These notes report only estimates from a machine-learned model of what the named methods would give, not calculations or measurements. Some random noise has been added.

In ML-HSE06, the defect binding energy (pair and separate parts all uncharged, positive means bound) associated with one Nb atom in an interstitial position captured by the V_O defect in CeO2 (Fm-3m) is 1.4 eV.
The ML-HSE06 result for the binding energy (energy released when two neutral defects form a neutral pair) of a pair of adjacent defects in 3C-SiC comprising the Ge-on-Si substitution and the Hf interstitial is 0.6 eV.
Estimated binding energy (neutral pair relative to its separate neutral parts, positive if bound) for the first-neighbour pair formed by an interstitial F atom and a vacant lattice site in C (ML-HSE06): 9.2 eV.
According to ML-HSE06, the pair stabilization energy (energy saved by combining two neutral defects into a neutral complex) for ZnO containing one Fe atom in an interstitial position and Ti at an interstitial site as nearest neighbours equals 0.9 eV.
Estimated neutral binding energy (referenced to the two isolated neutral defects, positive if pairing is favoured) for a pair of adjacent defects in BeO comprising the Y_Be substitutional defect and Co occupying one Be site (ML-HSE06): 1.4 eV.
